Surrogate-model predictions for possibly hypothetical materials (not simulated directly).

At the ML-r²SCAN level, Cr and Zr on each other's sites in orthorhombic Sn$_5$Cr$_4$Zr$_2$ in Ibam (charge: 0) shows an energy to exchange two nearby atoms of 1.01 eV.
At the ML-r2SCAN+rVV10 level, tetragonal MnRbAs in P4/nmm (calculated at 300 K) shows an isotopically pure lattice thermal conductivity of 4.3 W/(m K).
At the ML-r2SCAN+rVV10 level, a-(ZnO)$_{0.643}$(MgO)$_{0.194}$(SiO$_2$)$_{0.143}$(Ga$_2$O$_3$)$_{0.02}$ (remark: a learned potential made the glass) shows a density of 4.52 g/cm³.
At the ML-r²SCAN level, hexagonal Ni$_4$YB in P6/mmm shows a bulk modulus of 174 GPa.
At the ML-r²SCAN level, tetragonal Rh$_9$Ta$_7$ in I4/mmm shows a mean linear thermal expansion at 300 K of 7.4 ppm/K.
At the ML-r2SCAN+rVV10 with HSE06 band edges level, the tetragonal TaO$_2$ (100)/monoclinic HfZrO$_4$ (001) [ferroelectric hafnia (100)] interface, lattice match 4 (remark: this method failed a lab check) shows an electron barrier of 1.23 eV.
At the ML-r²SCAN level, MnCoSi deposited on Si (110) shows an interface energy of 2.53 J/m².
According to ML-r2SCAN+rVV10, tetragonal LaCsSeS in I$\bar{4}$ has a predicted band gap of 2.76 eV.
At the ML-r²SCAN level, monoclinic ScNO$_3$ in P2$_1$ shows a predicted band gap of 2.88 eV.
According to ML-r²SCAN, a (0 1 0)-oriented surface of orthorhombic PtZr$_2$Sr in Cmcm has an adsorption energy of NH3 by r2SCAN of -0.75 eV.
At the ML-HSE06 + SOC level, the interface of Al$_x$Ga$_{1-x}$N (x = 0.9375) with In$_{0.1875}$Al$_{0.375}$Ga$_{0.4375}$N, (10$\bar{1}$0) orientation, at the in-plane lattice constant of In$_{0.3125}$Al$_{0.25}$Ga$_{0.4375}$N (remark: this method failed a lab check) shows a hole barrier from the first layer into the second of -0.31 eV.
According to ML-r2SCAN with HSE06's shift, amorphous Hf59Ge21Mg14Ti6 oxide (remark: a learned potential made the glass; this method failed a lab check) has a predicted Tauc gap of 4.66 eV.
According to an ML model of a dielectric-dependent hybrid + SOC, the interface of KNbO$_3$ with PbHf$_x$Sn$_{1-x}$O$_3$ (x = 0.5), (001) orientation, at the in-plane lattice constant of SrTiO$_3$ (remark: this method failed a lab check) has an electron barrier from the first layer into the second of 0.96 eV.
At the ML-r2SCAN with hybrid band edges level, a film of amorphous Pr$_{0.6}$Hf$_{0.4}$O$_{1.7}$ on InAlAs$_2$ (remark: a learned potential made the glass; this method failed a lab check; 4f levels left out) shows an electron barrier of 1.86 eV.
At the ML-r²SCAN level, Ti6RuZn5 in Cmmm shows a predicted band gap of 0.00 eV.
According to ML-r2SCAN+rVV10 with HSE06 band edges, monolayer WSe2 on AuIn2(111) (remark: this method failed a lab check) has an electron barrier of 0.74 eV.
At the ML-r²SCAN level, K7RbZn8Ga8F48 in P21 shows a formation energy of -2.91 eV per atom.
According to ML-r²SCAN, a (0 0 1)-oriented surface of tetragonal NiVP$_3$ in P4$_1$2$_1$2 has a work function of 5.08 eV.
According to ML-r²SCAN, Zr4Ti4In3Au3 in C2/m has a plasma frequency of 1.83 eV.
According to ML-r²SCAN, hexagonal RhLa$_6$Ge$_2$ in P$\bar{6}$2m has a predicted band gap of 0.00 eV.
According to ML-r2SCAN+rVV10, monoclinic Sn$_3$Co$_3$As$_4$ in C2 has a predicted band gap of 0.00 eV.
According to ML-r²SCAN, rhombohedral PdCdO$_3$ in R$\bar{3}$ has a mean electron effective mass of 1.79 electron masses.
According to ML-r2SCAN+rVV10, a bilayer of HfTeS$_4$ (remark: this method failed a lab check) has a work of separation of 0.256 J/m².
At the ML-r2SCAN+rVV10 level, a (1 0 0)-oriented surface of tetragonal MgZr$_4$Ag$_4$Au$_2$S$_4$Sn in I$\bar{4}$ shows a surface energy of 1.04 J/m².
At the ML-HSE06 + SOC level, the interface of GaP$_{1-x}$Sb$_x$ (x = 0.625) with Hg$_{0.625}$Mg$_{0.375}$S$_{0.75}$Te$_{0.25}$, (001) orientation, at the in-plane lattice constant of InP (remark: this method failed a lab check) shows an electron barrier from the first layer into the second of -0.84 eV.
At the ML-r2SCAN, quasi-harmonic to first order level, orthorhombic W$_2$HfN$_4$ in Pnnm shows a mean linear thermal expansion at 300 K by r2SCAN of 4.2 10⁻⁶/K.
According to ML-HSE06 + SOC, the interface of ZnTe with In$_x$Al$_{1-x}$As (x = 0.5), (001) orientation, at the in-plane lattice constant of GaSb (remark: this method failed a lab check) has a hole barrier from the first layer into the second of 0.03 eV.
At the ML-r²SCAN level, crystalline TaC on amorphous Al2O3 with 2 O/nm² between them (remark: a learned potential made the glass) shows a unrelaxed work of separation of 3.17 J/m².
At the ML-r²SCAN level, ScBiO4 in I41/a shows a static dielectric constant of 34.3.
At the ML-r2SCAN+rVV10 with HSE06 band edges level, Cr(110) on TiO2-ended SrTiO3(001) (cubic perovskite structure) shows an electron barrier of 0.00 eV.
At the ML-r2SCAN+rVV10 with HSE06 band edges level, the hcp Er (10$\bar{1}$0)/cubic RbBr (100) interface, lattice match 2 (remark: this method failed a lab check; 4f levels left out) shows an electron barrier of 0.55 eV.
According to ML-r2SCAN+rVV10, tetragonal Au$_2$Pb$_5$Sn$_5$Se$_8$ in I4/mmm has a bulk modulus of 57 GPa.